Surrogate-model predictions

We ran surrogate HSE06 on a manganese interstitial defect complexed with an iron-on-titanium substitution in anatase (TiO$_{2}$) (remark: shallow levels aren't counted) and found that its E(7+/5+) - E$_{VBM}$ is 1.11 eV. We ran ML-HSE06 on a vacancy of O next to interstitial F in monoclinic ZrO2 (space group P21/c) (remark: shallow levels aren't counted) and found that its E(+/0) - E$_{VBM}$ is 4.18 eV.